Learned estimates of DFT results.

compound	theory	remark	electron barrier from the substrate into the film [eV]
Fm-3m Rb2PbCl6(111) on R-3m KErS2(10-14)	ML-r²SCAN+rVV10 with HSE06 band edges	4f levels left out	-3.02
Ba2ZnN2 (110)/SnSe2 (0001) stack	ML-r²SCAN+rVV10 with HSE06 band edges	-	0.49
Cu3TaTe4 (110)/RuAl2 (111) stack	ML-r²SCAN+rVV10 with HSE06 band edges	-	-0.07
K2Te (111)/ScF3 (110) stack	ML-r²SCAN+rVV10 with HSE06 band edges	-	0.72
RbCaF3 (110)/Ge (110) stack, lattice match 2	ML-r²SCAN+rVV10 with HSE06 band edges	-	1.75
Fm-3m SrO(100) on P21/c CaBiO3(10-1)	ML-r²SCAN+rVV10 with HSE06 band edges	-	2.52
P63/mmc K3P(10-10) on Pmc21 AlInN2(010) [wurtzite (10-10)]	ML-r²SCAN+rVV10 with HSE06 band edges	-	-0.36
SnO2 (100)/MgTi2O5 (001) stack	ML-r²SCAN+rVV10 with HSE06 band edges	-	-2.13
BaSe (100)/MgCN2 (01-12) stack	ML-r²SCAN+rVV10 with HSE06 band edges	-	-1.16
Cu2CdSnS4 (001)/BiOF (001) stack, lattice match 2	ML-r²SCAN+rVV10 with HSE06 band edges	-	-0.63
trigonal Si3N4 (10-10)/La2O2S (01-11) stack	ML-r²SCAN+rVV10 with HSE06 band edges	-	2.51
ScAlN2 (100) [wurtzite (11-20)]/Ga2AsP (100) [zincblende (110)] stack	ML-r²SCAN+rVV10 with HSE06 band edges	-	0.94